Rough figures, taken from calculations and perturbed at random

## Sc2O3 (space group Ia-3), Be migration by the interstitial mechanism, bixbyite, charge +2
approximate HSE06 results
rate-limiting migration barrier (in all three dimensions): 1.32 eV

## zinc-blende GaP, S(P) diffusing via V(P) carrying total charge +2
approximate r2SCAN results
remark: The guest and the vacancy have formal charges of one sign, so they may repel, and be kept together only by the definition
migration enthalpy (in all three dimensions): 2.28 eV

## Si2N2O (space group Cmc21), Li in interstitial configuration, q = +1, orthorhombic
approximate r2SCAN results
migration barrier (along [0 0 1]): 0.04 eV

## La2O3 (space group P-3m1), interstitial As, q = +3, hexagonal
approximate HSE06 results
remark: The lowest form's or the saddle's largest moves, in the smaller cell and then in HSE06, add up to over 0.8 Å, so HSE06's value is less sure
migration energy (within the (0 0 1) plane): 1.68 eV

## TaN, O(N) diffusing via V(N), WC-type
approximate r2SCAN results
long-range migration barrier (within the (0 0 1) plane): 4.39 eV

## ZnO, Mg_Zn + V_Zn complex in charge state -2, wurtzite
approximate HSE06 results
energy barrier for diffusion (excluding formation) (within the (0 0 1) plane): 0.55 eV

## Si (space group Fd-3m), migration of interstitial Ni, diamond-cubic, charge 0
approximate r2SCAN results
kinetic barrier to long-range diffusion (in all three dimensions): 0.35 eV

## GaN (space group P63mc), La_Ga–V_Ga complex with charge -3, wurtzite
approximate HSE06 results
diffusion barrier (within the (0 0 1) plane): 2.79 eV

## GaSb (space group F-43m), migration of interstitial W, zinc-blende, charge 0
approximate r2SCAN results
remark: At the highest saddle the closed shell isn't the lowest electronic state; If the spin changes on the way, to 2 unpaired electrons, the barrier in r2SCAN in the smaller cell could be as low as 1.24 eV; In r2SCAN, in the smaller cell, this record's own spin lies at only 1.50 eV at the highest saddle of the path with 2 unpaired electrons; If the spin changes on the way, to 4 unpaired electrons, the barrier in HSE06 could be as low as 1.10 eV
kinetic barrier to long-range diffusion (in all three dimensions): 2 eV

## bulk 2H-WSe2, P_int with charge 0, unpaired electrons: 1
approximate HSE06 results
rate-limiting migration barrier (within the (0 0 1) plane): 3.15 eV

## ZnTe, mobile interstitial Sb in the +1 charge state, zinc-blende
approximate r2SCAN results
kinetic barrier to long-range diffusion (in all three dimensions): 0.56 eV

## MgO (space group Fm-3m), interstitial platinum diffusion, rock-salt, charge 0
approximate HSE06 results
kinetic barrier to long-range diffusion (in all three dimensions): 1.27 eV

## ZnS (space group F-43m), O_S–V_S pair with charge +2, zinc-blende
approximate r2SCAN results
migration enthalpy (in all three dimensions): 1.56 eV

## HfO2 (space group P21/c), interstitial In atoms in charge state +3, monoclinic
approximate r2SCAN results
hopping barrier for long-range diffusion (within the (-1 0 2) plane): 2.48 eV

## Hf0.5Zr0.5O2 in hafnia's polar orthorhombic form, with Hf and Zr in alternate (001) planes, C(i) [-2]
approximate r2SCAN results
kinetic barrier to long-range diffusion (along [1 0 0]): 1.08 eV

## ZrSiO4 (space group I41/amd), mobile interstitial B [+3], zircon-type
approximate HSE06 results
rate-limiting migration barrier (along [0 0 1]): 0.22 eV

## bixbyite Y2O3, vacancy-mediated Fe_Y (V_Y partner) in charge state -3, unpaired electrons: 5
approximate r2SCAN results
migration barrier (in all three dimensions): 2.76 eV

## SiGe (space group F-43m), Ru interstitial with charge 0, ordered zinc-blende, unpaired electrons: 2
approximate r2SCAN results
remark: The search reached its limit of time before it had tried every likely hop, so a lower path is likelier than usual
activation energy for migration (in all three dimensions): 0.74 eV

## GeO2 (space group P42/mnm), interstitial fluorine diffusion, rutile, charge -1
approximate r2SCAN results
diffusion barrier (along [0 0 1]): 0.04 eV

## InP, N in interstitial configuration, q = 0, zinc-blende, unpaired electrons: 1
approximate r2SCAN results
remark: In r2SCAN, at the highest saddle, a mostly filled level lies 0.20 eV above the host's conduction edge, so with that method's gap the defect may not hold this charge there
migration barrier (in all three dimensions): 1.76 eV